Estimates, from a fitted model

compound | ML-estimated optical dielectric constant
CuLaNO: 7.7
W<sub>2</sub>Hf<sub>3</sub>Se<sub>3</sub>S<sub>7</sub>: 11
Eu<sub>2</sub>SiO<sub>5</sub>: 3.6
Pb0.12Sn0.88Se: 22
V<sub>2</sub>Na<sub>9</sub>SeCl<sub>3</sub>O<sub>9</sub>: 2.7
Cr<sub>0.493</sub>In<sub>0.087</sub>Co<sub>0.36</sub>Se<sub>2</sub>: 15
TbClO<sub>3</sub> [Pnma]: 3.1
MgSnP2: 7.9
Gd<sub>2</sub>Na<sub>2</sub>KF<sub>9</sub>: 2.1
Eu4Ga4Br6O7: 3.5
selenium hexafluoride (SeF<sub>6</sub>): 1.9
TiHoO<sub>3</sub>: 4.3
LiGaC<sub>4</sub>S<sub>4</sub> [P-43m]: 3.6
TbMnLa<sub>3</sub>Se<sub>7</sub>: 8
CeMg2Te2S2: 6.4
CoCsIO<sub>4</sub>: 3.2